Surrogate-model predictions

compound, space group, system, method, remark, result
HfZrO4, Pc, "one Sc atom in place of a host Zr atom in the first coordination shell of the Zr monovacancy, an ordered alloy", ML-HSE06, shallow levels aren't counted, transition level above valence band (-3/-5) 2.18 eV
HfO2, P21/c, "interstitial Cr diffusion, monoclinic, charge 0", ML-HSE06, -, migration enthalpy 2.66 eV